Machine-learning estimates, not calculations

ML-HSE06 gives Bi on C's site next to Sc on C's site in 4H-SiC a complex binding energy for total charge +3 of 0.22 eV.

ML-estimated HSE06 predicts that the Mn_Hf-P_O pair in monoclinic HfO2 has an energy gain upon Mn_Hf(0) + P_O(+3) → Mn_Hf–P_O(+3) of 3.28 eV.

estimated HSE06 gives the Hf_In substitutional defect with an interstitial Ni atom as its nearest neighbour in zinc-blende InP a binding energy for E_F pinned at the conduction band's bottom of 0.09 eV.

ML-HSE06 predicts that the Mg_La substitutional defect paired with a vacant La site at nearest-neighbour distance in hexagonal La2O3 (P-3m1) has a neutral binding energy of -0.21 eV.

surrogate HSE06 gives the As-on-N substitution in the first coordination shell of P occupying one Si site in β-Si3N4 (P63/m) an energy released by the reaction As_N(0) + P_Si(+1) → As_N–P_Si(+1) of 0.67 eV.

estimated HSE predicts that Ga on Ge's site next to vanadium (V, which isn't a vacancy) on Ge's site in diamond-cubic Ge (Fd-3m) has a binding energy of the complex for EF at the VBM (positive if bound) of 0.5 eV.

surrogate HSE06 predicts that a nearest-neighbor pair of a Ge vacancy and In substituting for Ge in alpha-quartz GeO2 (P3121) has a binding energy of the pair in charge state -5 of -1.69 eV.

estimated HSE06 predicts that interstitial K next to interstitial vanadium (V, which isn't a vacancy) in wurtzite ZnO (P63mc) has a complex binding energy (Fermi level in the middle of the gap, energy cost of separating the pair) of -0.8 eV.

ML-predicted HSE06 gives Ca on Al's site next to Fe on Al's site in corundum (Al2O3) a fixed-charge binding energy (q = -1) of 0.24 eV.

ML-predicted HSE06 gives In substituting for Mg next to F at a site normally held by O in MgO (Fm-3m) a binding energy of the neutral pair of 1.06 eV.

estimated HSE06 gives the Sr_Ga-Cl_i pair in cubic GaAs a binding energy of the complex formed via Sr_Ga(-1) + Cl_i(-1) → Sr_Ga–Cl_i(-2) of 0.18 eV.

ML-predicted HSE06 predicts that a Zn atom occupying a Hf site beside W on the Hf site in Hf0.5Zr0.5O2 in hafnia's polar orthorhombic form, with Hf and Zr in alternate (001) planes has a pair binding energy for a Fermi level at the conduction band's bottom of -0.97 eV.

surrogate HSE06 gives Te on As's site next to Ti on Ga's site in CuAu-I ordered InGaAs2 (P-4m2) (an ordered alloy) a Fermi-level-dependent binding energy at mid-gap of -0.34 eV.

estimated HSE06 gives Cl at a site normally held by O and the Nb-on-Zr substitution side by side in m-ZrO2 an energy lowering upon pairing, Cl_O(+1) + Nb_Zr(+1) → Cl_O–Nb_Zr(+2) of -0.09 eV.

ML-estimated HSE06 predicts that a nearest-neighbor pair of a Lu_Sn substitution and Ba in place of one Sn atom in rutile SnO2 (P42/mnm) has a binding energy when E_F lies at mid-gap of 0.16 eV.

ML-predicted HSE06 gives the Br_O-Ga_In pair in bixbyite In2O3 an energy released by the reaction Br_O(+1) + Ga_In(0) → Br_O–Ga_In(+1) of 0.47 eV.

surrogate HSE06 gives a complex of Mo substituting for Si and interstitial Mn at nearest-neighbour separation in Si2N2O (Cmc21) a binding energy of the neutral pair of 1.35 eV.

ML-estimated HSE06 predicts that a complex of an interstitial Cl atom and an extra Be atom between lattice sites at nearest-neighbour separation in diamond cubic Si (Fd-3m) has a binding energy in the neutral charge state of 1.14 eV.

ML-HSE06 gives Al on Sn's site next to Na on Sn's site in litharge-type SnO a binding energy of the complex formed via Al_Sn(-1) + Na_Sn(-1) → Al_Sn–Na_Sn(-2) of -0.12 eV.

estimated HSE06 gives substitutional F on the C site paired with one O atom in place of a host C atom at nearest-neighbour distance in C (Fd-3m) a pair binding energy at total charge +1 of 5.77 eV.

estimated HSE06 gives a nearest-neighbor pair of a H_i interstitial and substitutional I on the O sublattice in α-quartz SiO2 (P3221) a charge-conserving binding energy for I_O(0) + H_i(-1) → I_O–H_i(-1) of 0.75 eV.

ML-HSE06 predicts that an As_N substitution paired with substitutional hafnium on the aluminum sublattice in wurtzite AlN (P63mc) has a binding energy (positive if they attract) (As_N(+2) + Hf_Al(+1) → As_N–Hf_Al(+3)) of -0.79 eV.

ML-predicted HSE06 gives a single Ti atom replacing W directly beside the Fe_i defect in 2H-WS2 (P63/mmc) a binding energy (attraction positive) for Ti_W(-2) + Fe_i(+1) → Ti_W–Fe_i(-1) of 1.26 eV.

surrogate HSE06 predicts that the Mn_i defect in the first coordination shell of a single C atom replacing Ti in anatase TiO2 has a binding energy (positive if they attract) (C_Ti(0) + Mn_i(+2) → C_Ti–Mn_i(+2)) of 1.49 eV.

ML-predicted HSE06 gives the first-neighbour pair formed by one C atom in place of a host Sb atom and Na occupying one Ga site in zinc-blende GaSb an energy lowering upon pairing, C_Sb(-1) + Na_Ga(-1) → C_Sb–Na_Ga(-2) of 0.34 eV.

ML-DFT-HSE06 gives the complex formed by sulfur replacing oxygen and interstitial vanadium in rhombohedral LaAlO$_3$ a binding energy of the complex (($\mathrm{S_{O}}$–$\mathrm{vanadium_{i}}$)$^{+}$ formed from $\mathrm{S_{O}}^{0}$ + $\mathrm{vanadium_{i}}^{+}$, energy released on pairing) of 0.43 eV.

ML-HSE06 predicts that an oxygen vacancy beside sulfur at an oxygen site in hafnon (HfSiO4) has a binding energy (positive if they attract) (S_O(0) + v_O(+2) → S_O–v_O(+2)) of 1.11 eV.

surrogate DFT-HSE06 gives a substitutional Sn impurity at the Ga site neighboring vanadium in an interstitial position in GaN an E_bind for (Sn_Ga-vanadiumᵢ) (q = +3) formed from Sn_Ga (q = +1) + vanadiumᵢ (q = +2) (positive means attraction) of -0.98 eV.

surrogate HSE06 gives a copper interstitial next to interstitial fluorine in SiGe, ordered as zinc blende (the real alloy is random) a binding energy of the complex formed via Cu_i(+1) + F_i(-1) → Cu_i–F_i(0) of 0.6 eV.

surrogate HSE06 gives S at an O site beside a Ga atom occupying a Zn site in InGaZnO4 (P2/m) (an ordered alloy) a binding energy of the complex formed via Ga_Zn(+1) + S_O(+4) → Ga_Zn–S_O(+5) of -1.98 eV.

surrogate HSE06 predicts that the Ni_Mo-P_S pair in bulk 2H-MoS2 has a binding energy at E_F = mid-gap of 0.34 eV.

surrogate HSE06 gives the Si_Ca substitutional defect as a nearest neighbour of a single Na atom replacing Ca in fluorite CaF2 a binding energy of the pair in charge state -1 of 0.22 eV.